# Learned estimates of DFT results (not calculations)

Calculations on the (131) surface plane of N18 Nb5 Tb3 Ti9 (Cmc2₁) with an ML model of the study of adsorption in HSE06 (starting from r2SCAN's structures) yield a Cl adsorption energy (HSE06) of -2.60 eV.

With ML-r2SCAN+rVV10, we obtain for As1 Au2 Ba1 Ca18 Sn10 Te4 (I222) a bulk modulus B of 41.6 GPa.

With ML-HSE06, we obtain for C₁₀H₈N₂O₅ (Ima2) a predicted electronic band gap of 3.13 eV.

Calculations on melt-quenched amorphous Co₅₆Y₂₃Ga₅Te₁₆ (at.%) with ML-r²SCAN (remark: a learned potential made the glass) yield a dens. of 6.87 g/cm^3.

Calculations on Cu vacancy (Vac_{Cu}) diffusion in Cu1 O6 V2 (P1̄) (ion charge: 2, path: the easiest) with ML-HSE06 on a learned potential's paths yield a migration barrier of 0.93 eV.

Calculations on Mg1 Si1 Ti1 (Pnma) with ML-r²SCAN yield a plasma energy of 2.06 eV.

With ML-r2SCAN with HSE06 band edges, we obtain for ZrSi on GaN(10-10) (remark: this method failed a lab check) a Φ_Bn of 0.80 eV.

With ML-r²SCAN, we obtain for Zr2Ni2C (Pmmm) a plasma energy of 3.70 eV.

With ML-HSE06 + SOC, we obtain for the InₓAl₁₋ₓP (x = 0.8125)/Ge heterojunction (substrate: Si₀.₇₈₁₂₅Ge₀.₂₁₈₇₅(001)) (remark: this method failed a lab check) a barrier height for electrons going from In₀.₈₁₂₅Al₀.₁₈₇₅P to Ge of 0.03 eV.

With ML-r²SCAN, we obtain for the (110) surface plane of Co2 P2 Y1 (I4/mmm) an E_vac − E_F of 3.71 eV.

With ML-r²SCAN, we obtain for Ba5 Bi1 H2 O1 (I4mm) a predicted electronic band gap of 0.00 eV.

Calculations on the (102̄) surface plane of Cl6 Cu2 Ga2 Hg3 Se2 (P1̄) with ML-r²SCAN yield an ionization potential (IP) of 5.65 eV.

With ML-r2SCAN+rVV10, we obtain for B3 S4 (Pm3̄m) a formation energy from the elements of -0.15 eV atom⁻¹.

Calculations on O3 Ti1 Zn1 (I4/m) with ML-r²SCAN yield an average electron effective mass of 2.29 m_0.

With ML-r2SCAN+rVV10, we obtain for Br9 Co1 Mo1 Tc1 (C2/m) an average electron effective mass of 5.6 m_0.

Calculations on Snᵢ diffusion in Ca1 Co1 Sn1 (P4/nmm) (path: the easiest) with ML-r2SCAN on a learned potential's paths yield a migration barrier of 0.54 eV.